Estimates, from a fitted model

For each compound: ML-estimated atomic volume Ω [Å³]; ML-estimated thermal conductivity [W/(m K)]; ML-estimated bulk modulus [GPa]; ML-estimated highest optical phonon frequency [THz]; ML-estimated Debye temperature θ_D [K]
Fm-3m CoCs2FeN6S6 = 21.8 1.80 25 39.2 217
Ce2Mn3Cu9Sb7 = 19.16 3.30 75 6.65 244
Ba3GdRhO6 = 16.25 1.39 110 17.3 325
La3AlNiO7 = 13.61 2.22 140 24.0 425
Bi3Cr5S12 = 19.51 1.28 57 11.2 283
WAg3I6O18 = 15.13 0.68 35 26.4 203
Al3Ru4Si = 13.06 55 230 11.4 497
C8H7Ge2Te6P = 19.24 2.68 12 85.0 167
H8C14N2O3 = 10.02 3.16 14 99.3 318
Mn2B3H8Ir6BrO6 = 11.11 3.41 100 71.6 277
Ca2W2O7 = 12.44 2.94 140 24.7 443
KAg2BSe3 = 24.5 0.425 23 24.0 143
CeFe2P2 = 15.36 5.1 100 11.4 406
Ta7H8AuN2Cl = 10.69 19.2 150 55.3 311
HoPr2 = 33.1 8.8 34 3.86 160
TbGaCu = 19.01 18.2 90 6.29 309
Mn0.66Cu0.34B2O4 = 8.74 9.4 190 37.7 754
C2/c Na2Ag4Si6O15 = 13.43 1.41 65 33.4 362
Ca2Sm(BO3)2Cl = 13.86 2.60 90 41.0 433
Sb2SH5N2O6 = 11.49 1.01 23 82.8 262
CaZnPF = 16.83 3.25 73 10.8 428
NaEuTiO4 = 12.68 3.55 120 22.0 444
CoAs2H4NO7 = 10.72 1.68 41 69.5 356
Ga3Se3I = 27.8 1.17 27 9.52 190